Tb2Al3In3Si2O16 (space group P21212) by ML-r²SCAN -> incompressibility 177 GPa